Properties predicted by machine learning for possibly hypothetical materials (not calculations)

We ran ML-r2SCAN shifted to the HSE06 gap on RbLi3Y2Pu4O14 [Cmcm] and found that its refractive index at 589 nm (along c) is 2.19.
When MgZrTiZnBi4O12 [C2] is calculated with ML-r²SCAN, the highest polar longitudinal frequency is 746 cm-1.
We ran ML-r2SCAN+rVV10 on TeS [Pnma] and found that its elastic constant (C12) is 11 GPa.
When Ti3VRu4 [Pmmm] is calculated with ML-r²SCAN (remark: probably metallic, and in good metals electrons carry most of the heat), the minimum lattice thermal conductivity is 1.33 W/(m K).
When Cu5Ga9TiTe20 [C2/m] is calculated with ML-r²SCAN, the states at Fermi level is 0.182 per eV per atom.
When Nd2Zn15Ge2 [R-3m] is calculated with ML-r²SCAN, the elastic constant (C11) is 163 GPa.
When Zr4AlN2 [P63/mmc] is calculated with ML-r²SCAN, the rms Fermi velocity is 3.82 ×10⁵ m/s.
When HfSiTe (hafnium silicon telluride) [P4/nmm] is calculated with ML-r2SCAN+rVV10, the vibrational free energy (298 K) is -17 meV/atom.
When Zr4B6W9C2 [Pm] is calculated with ML-r²SCAN, the interband ε2 (1 eV) is 37.0.
When Si2Pd4Au3 [C2/m] is calculated with ML-r²SCAN, the permittivity at 633 nm (ε1) is -4.6.
We ran ML-r2SCAN+rVV10 on BaGa2BiAs [P21/m] and found that its rms Fermi velocity is 6.24 ×10⁵ m/s.
We ran ML-r²SCAN on Ga7In5 [P6/m] and found that its hydrostatic bulk modulus is 51 GPa.